# Values estimated by a neural network

Crystal	Symmetry	Theory	Incompressibility [GPa]
LiTi2Cu8CO4	Cm	ML-r²SCAN	141
Mn4TiN4	I4/m	ML-r²SCAN	146
orthorhombic ZrPd3	Pmc2_1	ML-r²SCAN	182
orthorhombic Ba2HfGa6Ru2Au3	Immm	ML-r²SCAN	77
cubic Ca3Sn	Pm-3m	ML-r²SCAN	32
cubic K3LaF6	Fm-3m	ML-r²SCAN	32
orthorhombic Be3Fe4Si3O12Te	Imm2	ML-r2SCAN+U	121
trigonal YZrTiN3	P3m1	ML-r²SCAN	231